Crystal  Space group  Functional  Spin-splitting parameter α of the conduction band [eV Å]
Ho<sub>6</sub>Si<sub>2</sub>Te<sub>3</sub>Se<sub>8</sub>  P-1, #2  ML-r2SCAN + SOC  0.0000
La2WN4  C2/m  ML-r2SCAN + SOC  0.0000
PbAg<sub>2</sub>Rb<sub>6</sub>I<sub>2</sub>Br<sub>8</sub>  P3, #143  ML-r2SCAN + SOC  0.1906
Na2LaScS4  P2/m  ML-r2SCAN + SOC  0.0000